Properties predicted by machine learning (not calculations)

We ran ML-r2SCAN on La2YPd4P3 [P-4m2, No. 115] and found that its C_abs/V of a small sphere in water (400–700 nm) is 13.5 μm²/μm³.